# Learned estimates of DFT results (not calculations)

| Compound | Theory | Result |
|---|---|---|
| orthorhombic Ag₂SO₄(011) covered by monoclinic Cu₂GeS₃(010) | ML-r2SCAN+rVV10 with HSE06 band edges | VBO (Cu₂GeS₃ relative to Ag₂SO₄) 1.6 eV |
| R-3m Ba3V2O8(01-15) on R3m MoS2(0001) | ML-r2SCAN+rVV10 with HSE06 band edges | VBO (Ba₃V₂O₈ relative to MoS₂) -1.9 eV |
| P-4m2 CdZnTe2(100) [zincblende (110)] on Pbca ZnAs(001) | ML-r2SCAN+rVV10 with HSE06 band edges | VBO (CdZnTe₂ relative to ZnAs) -0.4 eV |
| rhombohedral TeO₃(101̄1) covered by cubic Ba₂MgWO₆(110) | ML-r2SCAN+rVV10 with HSE06 band edges | VBO (Ba₂MgWO₆ relative to TeO₃) 1.0 eV |
| orthorhombic Ag₂O₃(010) covered by tetragonal Ba₂ZnN₂(001) | ML-r2SCAN+rVV10 with HSE06 band edges | VBO (Ba₂ZnN₂ relative to Ag₂O₃) 1.1 eV |
| cubic ZnSe(110) covered by monoclinic Mg₃P₂O₈(011) | ML-r2SCAN+rVV10 with HSE06 band edges | VBO (Mg₃P₂O₈ relative to ZnSe) -3.0 eV |
| tetragonal BaHfN₂(001) covered by trigonal SrGeTeO₆(112̄2) | ML-r2SCAN+rVV10 with HSE06 band edges | VBO (SrGeTeO₆ relative to BaHfN₂) -3.8 eV |
| rhombohedral MgCN₂(011̄2) covered by orthorhombic KAs(001) | ML-r2SCAN+rVV10 with HSE06 band edges | VBO (KAs relative to MgCN₂) 3.5 eV |
| cubic CdTe(100) covered by tetragonal CdSnAs₂(110) | ML-r2SCAN+rVV10 with HSE06 band edges | VBO (CdSnAs₂ relative to CdTe) 0.3 eV |
| cubic LiBr(100) covered by orthorhombic PdS₂(001) | ML-r2SCAN+rVV10 with HSE06 band edges | VBO (PdS₂ relative to LiBr) 1.8 eV |
| cubic Ge(110) covered by monoclinic AlGa₃N₄(010) [wurtzite (11-20)] | ML-r2SCAN+rVV10 with HSE06 band edges | VBO (AlGa₃N₄ relative to Ge) -2.4 eV |
| tetragonal AlGaAs₂(001) [zincblende (100)] covered by tetragonal K₂MgH₄(001) | ML-r2SCAN+rVV10 with HSE06 band edges | VBO (K₂MgH₄ relative to AlGaAs₂) -2.0 eV |